Estimates, from a fitted model

For each compound: ML-estimated formation enthalpy [eV per atom]; ML-estimated volume per atom V₀ [Å³]; ML-estimated θ_D [K]; ML-estimated highest zone-centre phonon frequency [cm⁻¹]
AgYbF4, -3.19 13.5 280 465
Tm5Li24, 0.03 24 210 334
AuCl4Cs, -1.09 31 110 375
Bi2O9Ru2Sn, -1.38 12.5 400 736
PPt (Pnma), -0.56 15.7 270 458
La1.25Ce0.75C3.025, -0.37 16.6 330 1212
LiPd2, -0.28 15.1 290 318
Ag3Ge5, 0.10 19.0 230 208
tetragonal K5Al3F14 (P4/mnc), -3.61 14.5 360 647
Sr4LiNb3O12, -3.16 12.9 440 856
BiTeF, -1.13 26 150 228
Na5TaO5, -2.28 14.0 400 728
Ba5V4, 0.16 36 130 214
Cs3Bi0.6Sb1.4Br9, -1.31 38 130 209
La2C3Cl18, -1.24 28 170 1020
Cs2KBiBr6, -1.53 40 130 178
InFe2F8, -2.59 13.5 340 618
BaP6Se10, -0.42 26 180 448
HoBrO, -3.29 19.9 230 517
Tm2Os2O7, -2.45 11.9 400 717
Ti2CuCo, -0.25 14.0 350 274
SAs2, -0.13 25 190 357
Ti2CoNi, -0.40 13.5 360 265
SrH2O2, -2.01 12.0 340 3942
Na2PtCl4, -1.45 25 190 337
ErSCl, -2.47 26 220 317
TlNaO, -1.06 19.2 180 407
Na8GeTe6, -0.88 31 170 232
AuPt, 0.03 15.8 210 150
CaCu, -0.10 25 240 196
Nb5Cl2, -0.59 18.7 290 319
Mg3Se12Te2TiW3, -0.72 24 190 352